Properties predicted by machine learning.

When Ag migration by the vacancy mechanism in LaPtAg (Pnma) (path: the easiest) is calculated with ML-r2SCAN on a learned potential's paths, the migration barrier is 0.6 eV.
When the (21-31) surface plane of CoCr2GeO6 (R3) is calculated with ML-r2SCAN, the E_surf is 1.6 J/m^2.
We ran ML-r2SCAN on Fe0.8W0.03B0.17 metallic glass (remark: a learned potential made the glass) and found that its formation energy is 0.1 eV per atom.
When O on S's site in Ag2MgSnS4 (I-4) is calculated with ML-r2SCAN with HSE06 band edges (remark: further charges may be stable), the (-1/0) acceptor level above the valence band is 2.1 eV.
When the KNb0.75Sb0.25O3/lead hafnate heterojunction, pseudomorphic on BaSnO3(001) is calculated with an ML model of a dielectric-dependent hybrid with spin–orbit coupling (remark: this method failed a lab check), the electron barrier from KNb0.75Sb0.25O3 into PbHfO3 is 1.2 eV.
When the a-HfO2–crystalline Ir3Ru interface is calculated with ML-r2SCAN (remark: a learned potential made the glass; this method failed a lab check), the eWF is 4.9 eV.
We ran ML-r2SCAN on the zirconium disilicide/zinc telluride (110) contact and found that its energy per unit interface area is 0.6 J/m^2.
When the (010) surface plane of CaCdTi2O6 (Pm) is calculated with ML-r2SCAN, the ionization potential is 6.6 eV.
When Sc2W6N9 (P63/mcm) is calculated with ML-r2SCAN, the estimated energy band gap is 0.0 eV.
When LiSnP (P6_3mc) is calculated with ML-r2SCAN+rVV10, the shear elastic modulus is 24 GPa.
We ran ML-r2SCAN on Pd6MgGe3Si6As12 (R3m) and found that its shear elastic modulus is 42 GPa.
We ran an ML model of a dielectric-dependent hybrid with spin–orbit coupling on Ba0.5Sr0.5ZrO3/SrHfO3 on LaAl0.5Sc0.5O3(001) (remark: this method failed a lab check) and found that its hole barrier from Ba0.5Sr0.5ZrO3 into SrHfO3 is 0.0 eV.
When R-3m bismuth telluride (0001) covered by P2_1/m niobium triselenide (001) is calculated with ML-r2SCAN+rVV10 with HSE06 band edges (remark: this method failed a lab check), the n-type SBH is -0.3 eV.
When MgAl4HfN6 (Cm) is calculated with ML-r2SCAN, the static dielectric constant is 10.
We ran ML-r2SCAN on Ag2Nb4O11 (R3c) and found that its effective mass of electrons is 2.4 m0.
We ran ML-r2SCAN+rVV10 with HSE06 band edges on Imma Ca3GeO(121) on Pm-3m SrTiO3(110), fit 2 and found that its hole barrier from Ca3GeO into SrTiO3 is 3.6 eV.
When Vac(Zn)^{0} in Zr4ZnSnC2 (P-6m2) (Zn-rich) is calculated with ML-r2SCAN, the formation energy is 1.6 eV.
When CaBi2 on AlN(10-10) is calculated with ML-r2SCAN, the energy per unit interface area is 1.3 J/m^2.
We ran ML-r2SCAN+rVV10 on C14H23NO2 (P-1) and found that its shear elastic modulus is 6 GPa.
We ran ML-r2SCAN on Cd3TeO6 (R-3) (at 300 K) and found that its κL (isotopically pure) is 4 W/mK.
We ran ML-r2SCAN+rVV10 on Rb2PtTe8Zr8 (P-4b2) and found that its estimated energy band gap is 0.0 eV.
We ran ML-r2SCAN on V6Mo13N20 (P-3) and found that its bulk modulus K is 335 GPa.
When Al6WO12 (C2/m) is calculated with ML-r2SCAN, the average lattice thermal conductivity κL at 300 K without isotope scattering (Boltzmann transport equation, r2SCAN) is 13 W/mK.
We ran ML-r2SCAN on InBi2H3Se3O9 (P2_1/c) (at 300 K) and found that its κL (isotopically pure) is 1.0 W/mK.
When Sr3MgHfN4 (Cc) is calculated with ML-r2SCAN+rVV10, the formation energy is -1.2 eV per atom.
We ran ML-HSE06+D3 on Al2ZnAg2Te2I6 (P-1) and found that its formation energy is -0.5 eV per atom.
We ran ML-HSE06 on CaAs2O6 (Cc) and found that its high-frequency dielectric constant ε∞ is 2.9.
We ran ML-r2SCAN on HfNb6Mo5 (P4/mmm) and found that its formation energy is -0.1 eV per atom.
When PbPdP2O7 (Pnma) is calculated with ML-G0W0 with spin-orbit coupling, the estimated energy band gap is 3.4 eV.
We ran ML-r2SCAN+rVV10 on amorphous Hf19Si15Sb8Se58 (remark: a learned potential made the glass) and found that its density (d) is 5.8 g/cm3.
When O(i) in La2O2Te3I2 (P-3m1) is calculated with ML-HSE06 (remark: further charges may be stable), the (0/+1) donor level above the valence band is 0.2 eV.
We ran ML-r2SCAN+rVV10 with HSE06 band edges on F-43m boron phosphide (110) covered by P4/nmm zirconium silicon selenide (001) (remark: this method failed a lab check) and found that its n-type SBH is 0.9 eV.